Ba3ZnTe6Mo4Se [#63] was studied in ML-r2SCAN+rVV10, where its bulk modulus B0 equals 46.3 GPa.